Surrogate-model predictions for possibly hypothetical materials (not simulated directly).

PtTe2 monolayer/IrO2(110) / ML-r²SCAN+rVV10 / W_ad (unrelaxed): 1.2 J/m^2
cubic GeTe(100) on CsPbCl3(100) / ML-r²SCAN+rVV10 with HSE06 band edges / valence band offset (GeTe relative to CsPbCl3): 0.9 eV
dicalcium diborate in P21/c / ML-DFT (r2SCAN) / ΔH_f: -3.1 eV atom⁻¹
IrRuSrSi2 in I-4m2 / ML-DFT (r2SCAN) / plasma energy: 4.1 eV
Nb4S5 in I4/m, (001)-oriented surface / ML-RPBE / ΔE_N (RPBE): 0.0 eV
KTaO3/NaTaO3 interface, (001) orientation, at the in-plane lattice constant of SrZr0.75Ge0.25O3 / an ML model of a dielectric-dependent hybrid + spin-orbit coupling (remark: this method failed a lab check) / valence band offset (KTaO3 relative to NaTaO3): 0.0 eV
VSn2YIn12O24 in R-3 / ML-DFT (r2SCAN) / estimated bandgap energy: 0.3 eV
P63mc PbI2(0001) [4H polytype] on Pbam Pb3O4(110) / ML-r²SCAN+rVV10 with HSE06 band edges / valence band offset (PbI2 relative to Pb3O4): -1.0 eV
h-BN monolayer/AuAl2(111) / ML-r²SCAN+rVV10 with HSE06 band edges (remark: this method failed a lab check) / E_c − E_F at the interface: 2.4 eV
Ti4SrO9 in C2, Ge incorporated on the Ti sublattice / ML-r²SCAN with HSE06 band edges (remark: further charges may be stable) / transition level ε(+/0) measured from the VBM: 0.9 eV
BiAl0.75Sc0.25O3/LaGaO3 on AgSbO3(001) / an ML model of a dielectric-dependent hybrid + spin-orbit coupling (remark: this method failed a lab check) / valence band offset (BiAl0.75Sc0.25O3 relative to LaGaO3): 0.9 eV
RhCd deposited on Al2O3 / ML-DFT (r2SCAN) (remark: a learned potential made the glass; this method failed a lab check) / WF_eff: 4.0 eV
Ba2TeSe5 in Cmm2, (011) surface / ML-r²SCAN+rVV10 / surface energy γ: 0.4 J/m^2
V3Pt deposited on SiO2 / ML-DFT (r2SCAN) (remark: a learned potential made the glass) / W_sep (unrelaxed): 1.6 J/m^2
Mg6GaGe2 in P-62m, (21-31) surface / ML-DFT (r2SCAN) / workfunction: 3.8 eV
Bi2NbNa in P21/m, (012)-oriented surface / ML-r²SCAN+rVV10 / workfunction: 3.8 eV